Estimates, from a fitted model

ML-estimated thermal conductivity [W/(m K)]
Na<sub>2</sub>CaN<sub>2</sub>, 5.3
Y0.3In0.7N, 11.1
AlGe<sub>7</sub>, 19.7
BaZn(CO<sub>3</sub>)<sub>2</sub>, 1.95
TiIrO<sub>4</sub>, 10.4
Ho1.97Ni0.03O3, 7.5
Nb<sub>3</sub>O<sub>2</sub>, 25.5
DyCdGa (space group F-43m), 2.58